Properties predicted by machine learning for materials that may not exist.

ML-r²SCAN predicts that a (110)-oriented surface of Sc2NCl3 [Pbcn] (from the bulk band edges) has an E_vac − E_VBM of 7.35 eV.
ML-r2SCAN with hybrid band edges predicts that Si covered by a-Hf0.7B0.3O1.59N0.18 (remark: a learned potential made the glass; this method failed a lab check) has a conduction band discontinuity (barrier for electrons) of 1.53 eV.
ML-r²SCAN predicts that a-Al0.46Sc0.43Si0.11O0.622N0.622 (remark: a learned potential made the glass) has a static k value of 14.9.
ML-r2SCAN+rVV10 on a learned potential's paths gives vacancy-mediated lithium self-diffusion in Li3NdEr2S6 (lithium neodymium erbium sulfide) [P6_3/mmc] (ion charge: 1, path: the easiest) an activation barrier for hopping of 0.70 eV.
ML-r²SCAN gives the neutral zinc vacancy (V_Zn) in Pd3Zn13 intermetallic [R3c] (Zn-rich chemical potentials) an energy of formation of 0.52 eV.
ML-r2SCAN+rVV10 gives the (010) surface of Ca2MgAs2 [Ibam] an E_vac − E_VBM of 3.70 eV.
ML-r2SCAN+rVV10 predicts that amorphous 53Ta2O5-47Y2O3 (mol%) (remark: a learned potential made the glass) has an energy of formation of -3.45 eV atom⁻¹.
ML-r²SCAN gives Zn2InPd3Au6 intermetallic [P3m1] a ΔE_f of -0.25 eV atom⁻¹.
ML-HSE06 predicts that a substitutional silver impurity at the lead site (Ag_Pb) in Pb3GeO5 [P2_1] (remark: further charges may be stable) has a (0/-) CTL above the VBM of 0.81 eV.
ML-HSE06 with spin–orbit coupling gives In0.1875Ga0.8125As0.25Sb0.75/In0.25Al0.75As0.625Sb0.375 on GaSb(001) (remark: this method failed a lab check) an E_c(In0.25Al0.75As0.625Sb0.375) - E_c(In0.1875Ga0.8125As0.25Sb0.75) of 0.50 eV.
ML-r2SCAN with HSE06 band edges gives a substitutional lanthanum impurity at the zirconium site (La_Zr) in ordered PbZr0.5Ti0.5O3 [R3m] (remark: further charges may be stable) a (+/0) CTL above the VBM of 0.39 eV.
ML-r²SCAN predicts that an isolated Sn impurity in In [I4/mmm] has an enthalpy of solution from the pure element of 0.41 eV.
ML-r2SCAN+U predicts that Cu2CoO2(BO3) [P6_3/mmc] has an average electron effective mass of 3.1 mₑ.
ML-r²SCAN gives the (100) surface of SrDy3SiGe3Pd4 [Imm2] a work function Φ of 3.75 eV.
ML-r2SCAN+rVV10 with HSE06 band edges predicts that W(110) in contact with Hf-terminated SrHfO3(010) (orthorhombic perovskite type) has a Schottky barrier height for electrons of 2.07 eV.
ML-r2SCAN+rVV10 predicts that a cubic RuAl(110)/cubic BeS(100) junction (remark: this method failed a lab check) has a work of separation (WoS) of 1.74 J m-2.